Estimated by a model fitted to DFT

surrogate r²SCAN+rVV10 predicts that Pa-3 PdSb2(111) on P63/mmc Ti2GaC(0001) has a work of separation (WoS) of 3.4 J/m². surrogate r²SCAN+rVV10 gives Pm-3m LaPd3(100) on P42/mnm TiO2(100) (remark: this method failed a lab check: work of separation) a work of separation (WoS) of 1.5 J/m². surrogate r²SCAN+rVV10 predicts that a cubic platinum (111)/cubic potassium magnesium fluoride (110) junction (remark: this method failed a lab check: work of separation) has a work of separation (WoS) of 0.6 J/m². surrogate r²SCAN+rVV10 predicts that a cubic silver (111)/cubic HoRh (111) junction has a work of separation (WoS) of 2.5 J/m². surrogate r²SCAN+rVV10 gives P63/mmc V2AlC(0001) on F-43m GaSb(111)A (remark: this method failed a lab check: work of separation) a work of separation (WoS) of 3 J/m². surrogate r²SCAN+rVV10 predicts that strontium (111) on a WSi-terminated W5Si3-structured pentatungsten trisilicide (110) substrate (remark: this method has passed no lab check, and failed one on pairs that react) has an interfacial cleavage energy of 2.1 J/m². surrogate r²SCAN+rVV10 gives Pm-3m ScAl3(111) on Pm-3m RuAl(111) a work of separation (WoS) of 4.6 J/m². surrogate r²SCAN+rVV10 predicts that an orthorhombic titanium monoboride (101)/hexagonal osmium (10-10) junction has a work of separation (WoS) of 5.3 J/m². surrogate r²SCAN+rVV10 predicts that Pm-3m YPd3(100) on P63/mmc Os(0001) has a work of separation (WoS) of 3.9 J/m². surrogate r²SCAN+rVV10 predicts that Fm-3m LaMg3(110) on Immm Na2PtO2(011) (remark: this method failed a lab check: work of separation) has a work of separation (WoS) of 1 J/m². surrogate r²SCAN+rVV10 predicts that a tantalum nitride (11-20) [P-62m]/titanium disilicide (010) [Fddd] junction has a work of separation (WoS) of 2.4 J/m². surrogate r²SCAN+rVV10 predicts that a silica (101) [I-42d]/orthorhombic SrCaSi (100) junction has a work of separation (WoS) of 2.2 J/m². surrogate r²SCAN+rVV10 predicts that a cubic MgPd (100)/tetragonal AlInP2 (112) [zincblende (110)] junction (remark: this method failed a lab check: work of separation) has a work of separation (WoS) of 2.3 J/m². surrogate r²SCAN+rVV10 gives barium (110) on a Ti-terminated 211 MAX-structured Ti2SC (0001) substrate (remark: this method has passed no lab check, and failed one on pairs that react) an interfacial cleavage energy of 1.7 J/m². surrogate r²SCAN+rVV10 gives Fm-3m ZrO2(110) on P-4m2 AlGaAs2(100) [zincblende (110)] a work of separation (WoS) of 1.3 J/m². surrogate r²SCAN+rVV10 predicts that Pnma GdScO3(001) on P42/mnm ZnF2(100) has a work of separation (WoS) of 2.3 J/m². surrogate r²SCAN+rVV10 predicts that a tetragonal diplatinum silicide (112)/cubic PdGa (110) junction has a work of separation (WoS) of 2.8 J/m². surrogate r²SCAN+rVV10 predicts that a monoclinic zinc metasilicate (100)/rhombohedral indium monoselenide (0001) junction has a work of separation (WoS) of 0.4 J/m². surrogate r²SCAN+rVV10 gives a trigonal CaZn2P2 (10-11)/monoclinic gadolinium niobate (110) junction a work of separation (WoS) of 0.8 J/m². surrogate r²SCAN+rVV10 gives a hexagonal titanium (10-11)/cubic lead (100) junction a work of separation (WoS) of 2.2 J/m². surrogate r²SCAN+rVV10 gives a cubic dirhodium phosphide (111)/monoclinic niobium diantimonide (001) junction a work of separation (WoS) of 3.1 J/m². surrogate r²SCAN+rVV10 gives a hexagonal nickel arsenide (10-11)/hexagonal yttrium disilicide (10-11) junction a work of separation (WoS) of 2.1 J/m². surrogate r²SCAN+rVV10 gives P42/mnm MoO2(101) on R-3m KHoS2(10-14) (remark: this method failed a lab check: work of separation) a work of separation (WoS) of 1 J/m². surrogate r²SCAN+rVV10 gives a cubic zirconium nitride (100)/cubic LaPb3 (110) junction a work of separation (WoS) of 1.2 J/m². surrogate r²SCAN+rVV10 gives a hexagonal dysprosium (10-10)/hexagonal trititanium aluminide (10-10) junction a work of separation (WoS) of 2.9 J/m². surrogate r²SCAN+rVV10 predicts that a cubic MgAu (100)/orthorhombic La4O4Se3 (110) junction (remark: this method failed a lab check: work of separation) has a work of separation (WoS) of 1.9 J/m². surrogate r²SCAN+rVV10 predicts that I4/mmm SrGa4(101) on P2/c ZnWO4(110) (remark: this method failed a lab check: work of separation) has a work of separation (WoS) of 1.9 J/m². surrogate r²SCAN+rVV10 predicts that a hexagonal Nb2AlC (0001)/trigonal platinum disulfide (0001) junction (remark: this method failed a lab check: work of separation) has a work of separation (WoS) of 3 J/m². surrogate r²SCAN+rVV10 gives Fm-3m YB12(110) on P63mc CdS(11-20) (remark: this method failed a lab check: work of separation) a work of separation (WoS) of 1.3 J/m². surrogate r²SCAN+rVV10 predicts that gold (001) on a Fe2P-structured palladium silicide (10−11) substrate (remark: this method has passed no lab check, and failed one on pairs that react) has an interfacial cleavage energy of 2.5 J/m². surrogate r²SCAN+rVV10 gives a monoclinic indium germanate (010)/trigonal tin disulfide (0001) junction a work of separation (WoS) of 0.3 J/m². surrogate r²SCAN+rVV10 gives a cubic sodium (100)/cubic nickel disilicide (110) junction a work of separation (WoS) of 1.3 J/m².